Estimated by a model fitted to DFT

## hexagonal SrAg5(11-21) on a tetragonal Nb3B2(100) substrate
surrogate r2SCAN+rVV10 results
ideal work of separation: 2.4 J/m2

## cubic copper disulfide (110) on a cubic lanthanum monosulfide (100) substrate
surrogate r2SCAN+rVV10 results
ideal work of separation: 2.6 J/m2

## Fm-3m LaTe(100) on Fm-3m Ni(110)
surrogate r2SCAN+rVV10 results
ideal work of separation: 2.5 J/m2

## tetragonal protactinium(110) on a rhombohedral alumina(0001) substrate
surrogate r2SCAN+rVV10 results
remark: this method failed a lab check: work of separation
ideal work of separation: 2.2 J/m2